Within ML-r²SCAN+rVV10, a-LaO0.543N0.638 (remark: a learned potential made the glass) is found to have a gravimetric density of 6.03 g/cc.
SnGe2PtSe8 [No. 122] was studied in ML-G0W0 with spin-orbit coupling, where its estimated energy gap equals 1.60 eV.
the NaNbO3/Ba0.5Pb0.5TiO3 heterojunction grown on CaTiO3(001) was studied in an ML model of a dielectric-dependent hybrid + SOC (remark: this method failed a lab check), where its conduction band step from NaNbO3 to Ba0.5Pb0.5TiO3 equals 0.14 eV.
Within ML-r²SCAN, MgZn2O3 [No. 71] is found to have an estimated energy gap of 2.41 eV.
ScAg4Sb3Se3SO4 [No. 1] was studied in ML-r²SCAN and PBEsol+U, where its ε∞ equals 10.7.
Within ML-r²SCAN+rVV10, PrGaTe2 [No. 11] is found to have an isotopically pure average lattice thermal conductivity at 300 K (r2SCAN, BTE) of 1.13 W/(m·K).
Within ML-r²SCAN+rVV10, a neutral S vacancy in Ba2FeSbS5 [Pnma] (S-rich) is found to have a formation enthalpy of 2.11 eV.
ordered Hf0.4Zr0.4Ti0.2 [No. 63] was studied in ML-r²SCAN, where its modulus of rigidity equals 46.5 GPa.
Within ML-r²SCAN+rVV10, amorphous 29.1La2O3-22.2Y2O3-19.7Al2O3-29.1ZrO2 (mol%) (remark: a learned potential made the glass) is found to have a Young's modulus of elasticity of 104 GPa.
The (30-31) surface of Ba2LaAg6 [No. 191] was studied in ML-r²SCAN, where its ΔE_ads(NH3) at the r²SCAN level equals -0.72 eV.
a-Si13S87 was studied in an ML model of a learned potential, where its specific mass equals 1.85 g/cc.
amorphous 63Nb2O5-37Al2O3 (mol%) was studied in ML-r²SCAN+rVV10 (remark: a learned potential made the glass), where its per-atom formation energy equals -2.95 eV atom⁻¹.
Within ML-r²SCAN, the (112) surface of CuMnFeO4 [No. 91] is found to have an IP of 5.25 eV.
Within ML-r²SCAN, the Ti_Zr + Zr_Ti antisite pair in MgZr2Ti [No. 123] (charge: 0) is found to have a total energy change on exchanging the positions of two nearby atoms of 0.00 eV.
Within ML-r²SCAN, rubidium dimolybdate [No. 2] is found to have a bulk modulus of 26.1 GPa.
The (10-2) surface of Y6CP2 [No. 14] was studied in ML-GGA-PBEsol, where its workfunction equals 3.16 eV.
Within ML-r²SCAN, crystalline Tc3Ta on a ZrO2 substrate, with 4.5 interfacial O atoms per nm² (remark: a learned potential made the glass) is found to have a W_sep (unrelaxed) of 3.00 J/m2.
Within ML-r²SCAN+rVV10, the (110) surface of ordered Mg0.25Zn0.75S [No. 215] is found to have a surface energy γ of 0.71 J/m2.
Within ML-r²SCAN, the (114) surface of Ba3Rh4Ge4 [Immm] is found to have a workfunction of 3.02 eV.
PrBi2AuO4 [No. 123] was studied in ML-r²SCAN, where its r2SCAN electronic dielectric constant equals 7.04.
Within ML-r²SCAN+rVV10 with HSE06 band edges, Zn2SnO4(100) [spinel (110)] with a BeF2(10-11) overlayer, fit 2 is found to have a valence band step from Zn2SnO4 to BeF2 of -4.07 eV.
Sm3SbO3 [No. 12] was studied in ML-r²SCAN, where its modulus of rigidity equals 45.9 GPa.
Within ML-HSE06 + SOC, GaN/In0.125Al0.4375Ga0.4375N on Al0.1875Ga0.8125N(10−10) (remark: this method failed a lab check) is found to have a valence band step from In0.125Al0.4375Ga0.4375N to GaN of 0.16 eV.
Within ML-GGA-PBEsol, Hf2Ge2Sb [No. 194] is found to have a modulus of rigidity of 50 GPa.